ML estimates for real and hypothetical materials (not first-principles results):

Calculations on the (11-1) surface of KCa11BiRu3O16 (P1) with ML-r2SCAN yield a surface energy σ of 0.85 J/m^2.

Calculations on monoclinic intermetallic HgBi2 (No. 15) with ML-r²SCAN+rVV10 yield an ω_p of 6.25 eV.

With ML-r²SCAN+U, we obtain for Ba2V2O7 (P-1) (at 300 K) a monoisotopic lattice thermal conductivity of 1.11 W/m-K.

With ML-r2SCAN, we obtain for hexagonal intermetallic Zr7CdAl16 (No. 191) a modulus of elasticity in shear of 80 GPa.

Calculations on Si0.90625Ge0.09375/Si0.3125Sn0.6875 on Si(001) with ML-HSE06 with spin–orbit coupling (remark: this method failed a lab check) yield a valence band discontinuity ΔE_v (positive if higher in Si0.90625Ge0.09375) of -1.11 eV.

Calculations on monoclinic Y4Cd2Sb2P4O5 (No. 14) with ML-r2SCAN yield an electron effective mass of 0.59 m0.

With ML-r²SCAN+rVV10 with HSE06 band edges, we obtain for the Co(0001)/1L SnSe junction (remark: this method failed a lab check) a Schottky barrier height for electrons of 0.72 eV.

Calculations on the (110) surface plane of tetragonal intermetallic Pd4Be3 (No. 139) with ML-RPBE yield a DFT (RPBE) adsorption energy for N* of 0.17 eV.